# Output of a DFT surrogate for known or invented materials (not first-principles results)

Within ML-r2SCAN meta-GGA, trigonal Mg2ScCr3N6 (P3m1) is found to have an elastic shear modulus of 149 GPa.